Estimated by a model fitted to DFT

[estimated r2SCAN+rVV10] P6/mmm MgB2(10-11) on P63/mmc Zr(10-11): ideal work of separation = 3.57 J m-2
[estimated r2SCAN+rVV10] CuZn(110) on a PbO(001) substrate (remark: this method failed a lab check: a work of adhesion's change between two substrates): ideal work of separation = 0.53 J m-2